formula & space group & case & theory & remark & result \\
\hline
tetragonal RuTmMgO$_4$ & I$\bar{4}$2d & at T = 300 K & ML-r²SCAN+U & - & lattice thermal conductivity without isotope scattering 9.2 W/m·K \\
amorphous 44.6Al$_2$O$_3$-33.9Li$_2$O-21.4SiO$_2$ (mol%) & - & - & ML-r²SCAN+rVV10 & a learned potential made the glass & tensile modulus 103 GPa \\
cubic Co$_2$CuSe$_4$ & Fd$\bar{3}$m & - & ML-HSE & - & estimated bandgap energy 0.00 eV \\
monoclinic CaSiO$_3$ & P2$_1$/c & temperature: 300 & ML-r²SCAN+rVV10 & - & average LTC at 300 K excluding isotope scattering, from r2SCAN Boltzmann transport calculations 4.0 W/m·K \\
tetragonal SnMg$_2$SiAs$_4$ & I$\bar{4}$ & silicon on the tin site (Si$_\text{Sn}$) & ML-r²SCAN with HSE06 band edges & further charges may be stable & (+/0) CTL above the VBM 0.01 eV \\
MnTaMoO6 & P42nm & - & ML-HSE & - & electronic dielectric constant 6.14 \\
Au(111) coating on VSi$_2$(0001) & - & - & ML-r²SCAN+rVV10 & this method failed a lab check & reversible work per unit area to separate the interface into two free surfaces 2.51 J/m² \\
monoclinic Ba$_4$B$_8$TeO$_{19}$ & Cc & - & ML-r²SCAN+U & - & shear modulus 39.2 GPa \\
AuMgIn2 & Amm2 & - & ML-r²SCAN & - & ω$_p$ 7.33 eV \\
monoclinic Cs$_7$AsTe$_2$ & P2/m & at T = 300 K & ML-r²SCAN+rVV10 & - & lattice thermal conductivity without isotope scattering 0.33 W/m·K \\
amorphous 86.2SiO$_2$·11.3CaO·2.6Al$_2$O$_3$ & - & - & ML-r²SCAN with HSE06's shift & a learned potential made the glass; this method failed a lab check & estimated Tauc optical gap 7.11 eV \\
Pb(001) coating on Ta$_3$N$_5$(110) & - & - & ML-r²SCAN+rVV10 & this method failed a lab check & reversible work per unit area to separate the interface into two free surfaces 0.62 J/m² \\
orthorhombic MoAg$_2$O$_4$ & Pnma & - & ML-r²SCAN+rVV10 & - & bulk modulus B 62 GPa \\
La3PtSn3 & C2/m & - & ML-r²SCAN & - & ω$_p$ 1.82 eV \\
a-Ge$_{19}$Sb$_{38}$S$_{43}$ & - & - & ML-r²SCAN+rVV10 & a learned potential made the glass & material density 4.41 g/cm³ \\
In$_{0.1875}$Ga$_{0.8125}$Sb/Al$_{0.125}$Ga$_{0.875}$Sb on In$_{0.25}$Al$_{0.75}$Sb(001) & - & - & ML-HSE06 with spin–orbit coupling & this method failed a lab check & conduction band step from In$_{0.1875}$Ga$_{0.8125}$Sb to Al$_{0.125}$Ga$_{0.875}$Sb 0.16 eV \\
orthorhombic Au$_3$W$_4$CuAl$_8$ (0 1 0) & Cmmm & - & ML-r²SCAN & - & ΔE_H* (r2SCAN) -0.28 eV \\
ScSe(100)/TiAlN$_2$(001) [rock salt (100)] & - & - & ML-r²SCAN+rVV10 & this method failed a lab check & work per unit area to separate the interface into two free surfaces 1.22 J/m² \\
amorphous 95.3SiO$_2$·4.7Ta$_2$O$_5$ & - & - & ML-HSE & a learned potential made the glass & estimated electronic band gap taking tail states into account 5.93 eV \\
BaIn2Ti3O10 & P21/m & - & ML-r²SCAN & without LO-TO splitting & highest-frequency Γ mode without LO–TO splitting 833 1/cm \\
tetragonal Ga$_2$Mn$_4$Zr (2 1 1) & P4$_2$/mnm & - & ML-RPBE & - & E$_{ads}$(H) from RPBE -0.70 eV \\
tetragonal Ga$_4$ZnRh$_3$Sr$_2$ & P$\bar{4}$m2 & (Rh_Zn + Zn_Rh) defect complex, charge: 0 & ML-r²SCAN & - & close anti-site pair energy 0.11 eV \\
Fe(110) coating on PbF$_2$(111) & - & - & ML-r²SCAN+rVV10 & this method failed a lab check & reversible work per unit area to separate the interface into two free surfaces 1.00 J/m² \\
hexagonal CuCoTi & P$\bar{6}$2m & - & ML-r²SCAN & - & bulk modulus B 164 GPa \\
TiNiF8 & C2/m & - & ML-HSE & - & estimated bandgap energy 3.21 eV \\
ScGe$_2$(010)/CdGeAs$_2$(100) & - & - & ML-r²SCAN+rVV10 & this method failed a lab check & work per unit area to separate the interface into two free surfaces 1.56 J/m² \\
InGaAs$_2$ with an a-Ti$_{0.9}$Sc$_{0.1}$O$_{1.95}$ overlayer & - & - & ML-r²SCAN with hybrid band edges & a learned potential made the glass; this method failed a lab check & conduction band offset (CBO, Ti$_{0.9}$Sc$_{0.1}$O$_{1.95}$ minus InGaAs$_2$) 1.48 eV \\
I-4 BPO4(100) on P42/mnm SnO2(110) & - & - & ML-r²SCAN+rVV10 & this method failed a lab check & work per unit area to separate the interface into two free surfaces 1.03 J/m² \\
HfPdSn(110)/In$_4$Sn$_3$O$_{12}$(001) & - & - & ML-r²SCAN+rVV10 & this method failed a lab check & work per unit area to separate the interface into two free surfaces 2.89 J/m² \\
orthorhombic Ir$_2$Si$_3$ & Pmn2$_1$ & - & ML-PBEsol with spin–orbit coupling & - & intrinsic resistivity at 300 K 36.0 μΩ cm \\
orthorhombic Mg$_{22}$Li$_2$N$_7$F$_{25}$ & Amm2 & - & ML-r²SCAN+rVV10 & - & shear modulus 75 GPa \\
In$_{0.3125}$Ga$_{0.6875}$As/ZnTe on GaAs(001) & - & - & ML-HSE06 with spin–orbit coupling & this method failed a lab check & conduction band step from In$_{0.3125}$Ga$_{0.6875}$As to ZnTe 0.92 eV \\